Estimates from a network trained on simulations (not calculations)

the Sn–AlN(10-10) interface was studied in ML-r2SCAN, where its areal energy density of the interface equals 1.9 J/m^2. Within ML-r2SCAN, the PtTe2–InAs(001) interface is found to have an areal energy density of the interface of 0.6 J/m^2. the ErSi–O-terminated diamond(001) interface was studied in ML-r2SCAN, where its areal energy density of the interface equals -4.4 J/m^2. the Re3B–BeTe(110) interface was studied in ML-r2SCAN, where its areal energy density of the interface equals 2.1 J/m^2. the Hf3Si2–ZnO(000-1) interface was studied in ML-r2SCAN, where its areal energy density of the interface equals -3.4 J/m^2. Within ML-r2SCAN, the ErPt2–InAs(110) interface is found to have an areal energy density of the interface of 0.5 J/m^2. the Ta3Sn–β-Ga2O3(100) interface was studied in ML-r2SCAN, where its areal energy density of the interface equals -0.1 J/m^2. the ScB2–Si(001) interface, with Cl segregation was studied in ML-r2SCAN, where its areal energy density of the interface equals 1.1 J/m^2. Within ML-r2SCAN, the ZrOs–CdZnTe2(001) interface is found to have an areal energy density of the interface of 0.6 J/m^2. the V2AlC–CdZnTe2(001) interface was studied in ML-r2SCAN, where its areal energy density of the interface equals 0.8 J/m^2. Within ML-r2SCAN, the MnCu2Al–AlN(000-1) interface is found to have an areal energy density of the interface of 2.4 J/m^2. ScRu on β-Ga2O3(100) was studied in ML-r2SCAN, where its areal energy density of the interface equals -3.0 J/m^2.